Estimated by a model fitted to DFT

* wurtzite GaN, Cd_Ga-Zn_Ga complex: surrogate HSE06 (remark: shallow levels aren't counted) E_C − ε(-1/-2) 1.97 eV
* BN (space group F-43m), C substituting for N paired with La on the B site: ML-HSE06 (remark: shallow levels aren't counted) distance of the +3/+2 level below the conduction band 5.63 eV
* α-quartz SiO2, nearest-neighbour pair of interstitial N and the P-on-Si substitution: ML-predicted HSE06 (remark: shallow levels aren't counted) transition level below conduction band (+1/0) 5.69 eV
* zinc-blende GaAs, complex of a single Ta atom replacing Ga and Sb at a site normally held by Ga at nearest-neighbour separation: surrogate HSE06 (remark: shallow levels aren't counted) +4/+3 thermodynamic level below the CBM 1.31 eV
* α-Al2O3, Fe on Al's site next to N on O's site: ML-HSE06 (remark: shallow levels aren't counted) +3/+2 thermodynamic level below the CBM 7.19 eV
* monoclinic HfO2, Fe at an interstitial site in the first coordination shell of N at a site normally held by O: ML-estimated HSE06 (remark: shallow levels aren't counted) CBM-referenced depth of ε(+3/+2) 4.41 eV
* monoclinic ZrO2, Li_Zr substitutional defect in the first coordination shell of an interstitial K atom: ML-predicted HSE06 (remark: shallow levels aren't counted) energy of the 0/-2 transition below the conduction band bottom 3.69 eV
* 4H-SiC, Ga atom occupying a Si lattice site complexed with a vanadium atom occupying a Si lattice site: estimated HSE06 hybrid DFT (remark: shallow levels aren't counted) charge-state transition level (-/2-) under the CBM 0.58 eV
* beta-Si3N4, Zn on the Si sublattice next to the Mn-on-Si substitution: ML-estimated HSE06 (remark: shallow levels aren't counted) transition level below conduction band (+1/0) 5.52 eV